A fitted model's guesses.

When YbYSe3 (Cmcm) is calculated with ML-r2SCAN+rVV10, the C13 is 45 GPa. We ran ML-r2SCAN on Ir2PtLa2 (C2/m) and found that its C13 is 90 GPa. When InMgAgTe3 (Cm) is calculated with ML-r2SCAN+rVV10 and r2SCAN, the C13 is 33 GPa. We ran ML-r2SCAN on MgMnRu2C (P-42m) and found that its C13 is 101 GPa. We ran ML-r2SCAN on Zn3Ti4Si3As3N5 (P4/nmm) and found that its C13 is 47 GPa. When Ga2Pt2Th (P4/nmm) is calculated with ML-r2SCAN, the C13 is 137 GPa. When Bi2Mg2Ge2B (C2/m) is calculated with ML-r2SCAN, the C13 is 28 GPa. When C8H8I2CoN2Y2 (C2/c) is calculated with ML-r2SCAN+rVV10, the C13 is 15 GPa. When LiHoTe2 (R-3m) is calculated with ML-r2SCAN, the C13 is 18 GPa. When AgCo3Sc8 (P4/mmm) is calculated with ML-r2SCAN, the C13 is 49 GPa. We ran ML-r2SCAN on AgCaSrF5 (P4/nmm) and found that its C13 is 50 GPa. When BaAuSn2Ge (I4mm) is calculated with ML-r2SCAN, the C13 is 40 GPa. When TiZnBa3O6 (C2) is calculated with ML-r2SCAN, the C13 is 59 GPa. We ran ML-r2SCAN on ZnSrGe (Imm2) and found that its C13 is 29 GPa. When Sn2Ge3H15I3Cl2 (C2/c) is calculated with ML-r2SCAN+rVV10, the C13 is 4 GPa. We ran ML-r2SCAN+rVV10 on BaP7Pt4 (R-3) and found that its C13 is 85 GPa.